* monoclinic Ga3Se4 [P2]: ML-r²SCAN+rVV10 ΔHf -0.65 eV per atom
* tetragonal MnPF4 [I4_1/amd]: ML-DFT-HSE06 electronic part of the relative permittivity (εel) 2.40
* Au5SnGe [P4/mmm]: ML-DFT-r2SCAN plasma frequency 6.59 eV
* MgHfN2 [P3m1]: ML-DFT-r2SCAN shear modulus G 87 GPa
* amorphous Si62Li25B13 oxide: ML-r²SCAN+rVV10 (remark: a learned potential made the glass) E 60 GPa
* amorphous Si-Ti-O (cation ratio Si:Ti = 64:36): ML-DFT-r2SCAN (remark: a learned potential made the glass) predicted band gap (tail states included) 3.40 eV
* boron nitride (0001) (P6_3/mmc) with a thulium oxyiodide (001) (P4/nmm) overlayer: ML-r²SCAN+rVV10 with HSE06 band edges (remark: 4f levels left out) VBO (TmOI relative to BN) 0.13 eV
* bilayer InOBr: ML-r²SCAN+rVV10 (remark: this method failed a lab check) energy per unit area required to separate the layers 0.214 J m-2